Approximate values from a learned model for known or invented materials (not simulated directly):

ML-r²SCAN gives MgPt3Sc [Cmcm, no. 63] a ρ_0 × λ of 15.0 ×10⁻¹⁶ Ω m².
ML-r²SCAN + SOC gives Cl2NiSe4W2 [P-3m1, no. 164] a spin-splitting parameter α of the conduction band of 0.0000 eV Å.
ML-r²SCAN+U shifted to the HSE06 gap predicts that Ba2BrCo2F7 [P21/m, no. 11] has a birefringence at 589 nm of 0.035.
ML-r²SCAN gives CuPd4 [I4/mmm, no. 139] a ρ_0 × λ of 7.1 ×10⁻¹⁶ Ω m².